the PbHfO3/BaSnO3 heterojunction on Ba0.5Sr0.5ZrO3(001) was studied in an ML model of a dielectric-dependent hybrid + SOC (remark: this method failed a lab check), where its valence band offset Ev(PbHfO3) − Ev(BaSnO3) equals 1.2 eV.
The (221) facet of Pd2AgZn (No. 123) was studied in ML-r2SCAN, where its vacuum work function equals 4.5 eV.
amorphous Ge30Si20Sb18Te32 was studied in ML-r2SCAN+rVV10 (remark: a learned potential made the glass), where its energy of formation equals 0.1 eV/atom.
Within ML-r2SCAN+rVV10, the (210) facet of ZrO3 (No. 123) is found to have a surface energy γ of 0.6 J/m².
Within ML-r2SCAN with HSE06's shift, melt-quenched amorphous Sr0.44Ti0.36B0.2O1.46 (remark: a learned potential made the glass; this method failed a lab check) is found to have a predicted optical band gap (Tauc) of 4.7 eV.
Within ML-r2SCAN, MgRh deposited on AlSb(110) is found to have a specific interface energy γi of -0.2 J/m².
The (001) surface of Si2Ni3GeTe12 (P2/m) was studied in ML-r2SCAN+rVV10, where its surface energy γ equals 0.2 J/m².
ThH2Se (No. 59) was studied in ML-r2SCAN+rVV10, where its effective mass of holes equals 0.5 m₀.
Within ML-PBEsol, the (31-42) facet of Zr12N13 (No. 148) is found to have a vacuum work function of 2.3 eV.
Within ML-HSE06, LaBi5O9 (Cm) is found to have a predicted E_gap of 2.3 eV.
melt-quenched amorphous Te0.58S0.26Ga0.11Si0.05 was studied in an ML model of a learned potential, where its ρ equals 4.7 g/cm^3.
Within ML-r2SCAN+rVV10, I4/mcm SrS2(100) on P42/nmc ZrO2(100) (remark: this method failed a lab check) is found to have an interfacial work of separation of 1.2 J/m².